All results below come from a machine-learned surrogate that estimates what the named method would give; none is a calculation or measurement. Some random noise has been added.

For a system consisting of a pair made of the Sc interstitial and N on the Si site (Scᵢ–N_Si) in zinc-blende Si₀.₅Ge₀.₅ (an ordered alloy), the estimated HSE binding energy (positive if they attract) (between neutral defects) is 2.19 eV.
For Cr at an interstitial site located at the Si(110)/NbPt2 boundary (remark: an idealized interface), the estimated r²SCAN segregation energy per atom (most stable interface position minus a position inside the semiconductor) is -1.7 eV.
Estimated r²SCAN+rVV10 puts the work of separation for HfO2(111) (baddeleyite type) coated with TiAl(101), with 7.2 atoms/nm² of S at the boundary (remark: this method failed a lab check: a work of adhesion's change between two substrates) at 0.8 J m⁻².
For the SrO/SiGe(001) interface with a single Zn interstitial (remark: an idealized interface; a learned potential made the glass), estimated r²SCAN gives the bulk-to-interface segregation energy as -1.4 eV.
Within the estimated HSE approximation, the association energy (positive means attraction) for neutral defects for Te at the O position complexed with a Pd interstitial in cuprite copper(I) oxide takes the value 0.7 eV.
With the estimated r²SCAN functional, the segregation energy (final minus initial energy as the dopant leaves the semiconductor interior for the best interface site) for C occupying one Si site at the interface that Si(001) forms with YIn3 (remark: an idealized interface) works out to -0.38 eV.
For a pair made of a substitutional ruthenium dopant and a substitutional tungsten dopant in Si-I, the estimated HSE binding energy of the complex for neutral pair from neutral constituents (> 0 is attractive) is about 0.98 eV.
Checked the estimated HSE pairing energy (energy released on pairing) for neutral defects for Ta substituting for W adjacent to Y substituting for W in tungstenite (tungsten(IV) sulfide) (P6₃/mmc, No. 194) and got 0.1 eV.
The estimated r²SCAN data give the segregation energy (negative when the best interface site is more stable than a site inside the semiconductor) for interstitial B at the buried interface of Lu (hcp)-covered Si(111) (remark: an idealized interface) as about -4.0 eV.
The estimated HSE number for the binding energy for neutral pair from neutral constituents (positive if bound) of Hf_W-Bi_W in 2H-tungsten(IV) selenide (P6₃/mmc) is 0.9 eV.
At the estimated r²SCAN level, the impurity-modified work of separation for X1 oxyorthosilicate-type La2SiO5(-101) covered first with H at an areal density of 6.2 nm^-2 and then with W(110) (remark: not checked against measurements) is about 0.62 J m⁻².
For the antimony-chlorine pair (Sb(O)–Cl(O)) in cassiterite (tin dioxide), the estimated HSE binding energy of the complex for neutral pair from neutral constituents (isolated defects minus complex) is 0.2 eV.
At the estimated HSE level, the interstitial-to-cluster binding energy for the complex formed when interstitial Zr joins the vacancy-dopant cluster Zn4V in diamond cubic silicon (remark: all defects neutral) is 2.06 eV.
